Values estimated by a neural network for possibly hypothetical materials (not simulated directly).

1. rhombohedral CsGa(CO₃)₂ (R3̄): ML-r2SCAN shifted to the HSE06 gap optical anisotropy Δn in the long-wavelength limit 0.138
2. MgV2Ir3Sb3 (Cc): ML-r2SCAN shifted to the HSE06 gap optical anisotropy Δn in the long-wavelength limit 0.046
3. tetragonal Zr₃TiO₈ (I4̄2m): ML-r2SCAN shifted to the HSE06 gap optical anisotropy Δn in the long-wavelength limit 0.115
4. TiMn3ReNiO10 (P21/m): ML-r2SCAN+U shifted to the HSE06 gap optical anisotropy Δn in the long-wavelength limit 0.230
5. tetragonal K₃Sr₂F₇ (I4/mmm): ML-r2SCAN shifted to the HSE06 gap + SOC optical anisotropy Δn in the long-wavelength limit 0.0030
6. triclinic NbBr₃F₆ (P1̄): ML-r2SCAN+rVV10 shifted to the HSE06 gap optical anisotropy Δn in the long-wavelength limit 0.69
7. Li2Sn4Os3O16 (P4mm): ML-r2SCAN shifted to the HSE06 gap optical anisotropy Δn in the long-wavelength limit 0.215
8. monoclinic Si₄H₁₄C₁₅N₂O₇ (Cm): ML-r2SCAN+rVV10 shifted to the HSE06 gap optical anisotropy Δn in the long-wavelength limit 0.235
9. monoclinic AlMn₂TiO₄ (Cm): ML-r2SCAN+U shifted to the HSE06 gap optical anisotropy Δn in the long-wavelength limit 0.39
10. K9Mn3Bi9Te8S16 (P6222): ML-r2SCAN shifted to the HSE06 gap optical anisotropy Δn in the long-wavelength limit 0.32
11. AgMn5(PO4)6 (R3): ML-r2SCAN+U shifted to the HSE06 gap optical anisotropy Δn in the long-wavelength limit 0.062
12. Ba2Sb2S5 (Ima2): ML-r2SCAN+rVV10 shifted to the HSE06 gap optical anisotropy Δn in the long-wavelength limit 0.28
13. Cs3Bi(PO4)2 (P-3m1): ML-r2SCAN shifted to the HSE06 gap optical anisotropy Δn in the long-wavelength limit 0.0073
14. Ba5V4O15 (P-3m1): ML-r2SCAN shifted to the HSE06 gap optical anisotropy Δn in the long-wavelength limit 0.044
15. tetragonal LaIn₂O₄At (P4/mmm): ML-r2SCAN shifted to the HSE06 gap optical anisotropy Δn in the long-wavelength limit 0.086
16. monoclinic Ra₆Ni₃B₆WO₂₁ (C2/m): ML-r2SCAN+U shifted to the HSE06 gap optical anisotropy Δn in the long-wavelength limit 0.038